Estimates, from a fitted model

For each compound: ML-estimated energy gap [electronvolts]; ML-estimated formation energy [eV atom⁻¹]; ML-estimated volume per atom [Å³]
BaAgAs0.8P0.2: 0.78 -0.84 27.0
AgH9C7BrN9: 3.25 0.18 11.53
In0.3Ga0.9As0.7P0.1: 0.86 -0.31 23.0
Zn0.365Ga0.4077In0.0453S: 3.28 -0.95 20.8
Cs2TiCl2I4: 1.08 -1.56 38.3
La2Sn2O5.6Se1.4: 2.27 -2.60 16.88
Cs2Ti0.6Sn0.4I6: 1.00 -1.20 44.0
NiFeAs4O12: 2.59 -1.46 11.35
Sn0.98Ta0.02O: 1.15 -1.49 18.19
Nd0.95Pr0.05InO3: 4.16 -2.84 13.70
ZnBr2O6: 4.87 -0.36 14.84
Cs4SnBr6: 3.64 -1.73 42.2
NaFe(CN)4: 4.50 0.08 16.52
Al6Ge3Te14Tl2: 1.17 -0.44 32.1
CuHgPS4: 2.08 -0.35 20.7
La0.89Bi1.11S3: 0.98 -1.28 25.0
Na2Zn3S4O12 (P2_1/c): 5.30 -1.67 13.93
Pd2Tl3CuSe12: 0.84 -0.22 24.6
Zn0.63Mg0.37Te: 2.65 -0.77 29.8
Ca3CoN3 (P6_3/m): 0.83 -0.82 16.31
CsDyCdTe3: 1.79 -1.21 37.0
Dy1.6Lu0.4Se3: 1.44 -2.08 25.4
Zn3Co2O6 (Cc): 1.81 -1.55 10.04
AsCaGaO5: 4.86 -2.35 12.24
Sr2InSbO5: 3.34 -2.38 15.71
Rb4CdBi2Cl12: 3.14 -1.62 31.0
Fe0.17Zr0.8Hf0.2Se2: 0.40 -1.41 23.4
Na3La3MnO8: 2.27 -2.82 14.04
Al2Sb2Ag2Se3Cl8: 2.44 -1.02 27.6
HoNi0.368Pt0.552Sb: 0.10 -1.16 22.1
olivine-type Ca2GeS4: 2.96 -1.60 24.9
CuFe0.99Mn0.01O2: 1.30 -1.33 11.36